Surrogate-model predictions

ML-estimated r2SCAN+rVV10 run on ScPd3(110)/ZrMo2(100) finished: work of separation per unit area = 4.4 J/m^2